Surrogate-model predictions for materials that may not exist (not first-principles results):

| Crystal | Method | Remark | Formation energy [eV/atom] |
|---|---|---|---|
| a-TiInSbSe (atomic ratio Ti:In:Sb:Se = 52:6:8:34) | ML-r²SCAN+rVV10 | a learned potential made the glass | -0.76 |
| amorphous ZrTaNbSi alloy (atomic ratio Zr:Ta:Nb:Si = 43:18:17:22) | ML-r2SCAN meta-GGA | a learned potential made the glass | -0.27 |
| amorphous Ag48Sc11Te41 | ML-r²SCAN+rVV10 | a learned potential made the glass | -0.26 |
| a-WTaH (atomic ratio W:Ta:H = 48:11:41, mass density 1.723 g cm⁻³) | ML-r²SCAN+rVV10 | a learned potential made the glass | 0.27 |
| amorphous AlWP alloy (atomic ratio Al:W:P = 51:38:11) | ML-r2SCAN meta-GGA | a learned potential made the glass | 0.01 |
| a-GaSbSeS (atomic ratio Ga:Sb:Se:S = 9:18:18:55) | ML-r²SCAN+rVV10 | a learned potential made the glass | -0.17 |
| a-Sn16.8W8.2Ga6.7O68.3 | ML-r²SCAN+rVV10 | a learned potential made the glass | -1.92 |
| a-B18.9Hf14.5Ga3.7O62.9 | ML-r²SCAN+rVV10 | a learned potential made the glass | -2.99 |
| amorphous YIrFeP alloy (atomic ratio Y:Ir:Fe:P = 30:28:22:20) | ML-r2SCAN meta-GGA | a learned potential made the glass | -0.70 |
| amorphous Al33Ga29Si23In15 oxide | ML-r²SCAN+rVV10 | a learned potential made the glass | -2.57 |
| a-Ta12.6Nb12Zr4.7O70.8 | ML-r²SCAN+rVV10 | a learned potential made the glass | -3.03 |
| a-HfBH (atomic ratio Hf:B:H = 8:66:26, mass density 2.072 g cm⁻³) | ML-r²SCAN+rVV10 | a learned potential made the glass | -0.05 |